Within ML-r2SCAN+rVV10, SrRe2Pt5Au in Pm is found to have an estimated VBM–CBM gap of 0.00 eV.
Within ML-DFT (r2SCAN), RbNaAc2N4H4 in Cm is found to have an electronic contribution to the dielectric constant from r2SCAN of 4.34.
Fm-3m LiH(100) on I41/amd ZrSiO4(100) was studied in ML-r2SCAN+rVV10 (remark: this method failed a lab check), where its work of separation per unit area equals 0.89 J m-2.
Within ML-r2SCAN+rVV10, the (100) surface of BiN in Fm-3m is found to have an E_surf of 0.40 J m-2.
Within ML-DFT (r2SCAN), Zr2InC in R-3m is found to have an elastic shear modulus of 83 GPa.
La5Sn3 in I4/mcm was studied in ML-DFT (r2SCAN), where its B0 equals 47.2 GPa.
Within ML-r2SCAN with HSE06 band edges, interstitial S in LiCoPtS4 in Imma (remark: further charges may be stable) is found to have a (+/0) thermodynamic transition level above the valence band edge of 0.66 eV.
Within ML-DFT (r2SCAN), a neutral In vacancy in InCd2GaS4 in Pmn21 (In-rich) is found to have an E_form of 1.63 eV.
Ba2HfO4 in Pbam was studied in ML-hybrid DFT (HSE06), where its high-frequency relative permittivity equals 3.81.
GaAs1−xSbx (x = 0.5)/In0.125Al0.875As0.8125Sb0.1875 on a (001) AlAs0.75Sb0.25 substrate was studied in ML-HSE06 with spin–orbit coupling (remark: this method failed a lab check), where its valence band offset of GaAs0.5Sb0.5 with respect to In0.125Al0.875As0.8125Sb0.1875 equals 0.72 eV.
NbRhSb in F-43m was studied in ML-DFT (r2SCAN), where its estimated VBM–CBM gap equals 0.00 eV.
Within ML-DFT (r2SCAN), (Ti,Sc)Ox-inserted amorphous SiO2/HfO2 (inserted cations: 75% Ti, 25% Sc) (remark: a learned potential made the glass; this method failed a lab check; the HfO2 is largely crystalline) is found to have a ΔVt of -0.066 V.
Within ML-DFT (r2SCAN), Li6CuFe4O10 in P-1 is found to have an effective hole mass of 5.9 mₑ.
Within ML-r2SCAN+rVV10, SnSiO3 in R-3 is found to have an isotopically pure average lattice thermal conductivity at 300 K (r2SCAN, BTE) of 28.5 W/(m K).
Within ML-DFT (r2SCAN), the (110) surface of fluorite-type magnesium hydride is found to have an E_surf of 0.50 J m-2.
Within ML-DFT (r2SCAN), Na2CeB3Te3S3 in P1 is found to have an elastic shear modulus of 12.9 GPa.